Estimates, from a fitted model

# ML-estimated thermal conductivity [W/m·K]
Ca0.95MgFe0.05C2O6 is 5.4
Cu2Se2Sr is 1.29
Mn2O4Os is 4.04
Zr0.8Dy0.2O1.926 [Fm-3m] is 1.80
Ba0.11Ta0.89S2 is 2.57
Fe2SnW is 9.8
In5P3Sb2 is 6.9
BAs0.05N0.95 is 86
As0.9P0.1 is 3.73
Cd2Si7Te16 is 1.13
Zr2.4Ti0.6Ni3Sb4 is 3.28
Cs2SnBr4.5Cl1.5 is 0.53
ZrHgS3 is 1.24
Bi2ClFeO4 is 2.03
CrS8Br4 is 1.43
BiLi3Se3 is 0.73
NiS6Ta3 [P6_322, No. 182] is 4.00
CsAsS2 is 0.98
Ca0.73Sr0.27F2 is 4.12
Sr2SiS4 [Pnma] is 1.30
CaGeMgO4 is 3.68
CeCo12Nb4 [Im-3, No. 204] is 6.8
Li2LuHoF8 is 3.74
O2PTl is 2.07
Mo2O9Ta2 is 5.0
In2Se4Sr is 1.06
AlBrO is 5.6
Cd2Sb2Sm is 1.94
AgCsF2 [I4/mcm, No. 140] is 0.65
CeSb3Sc is 5.8
Li5NaS3 is 5.8
H2O2Sr is 8.1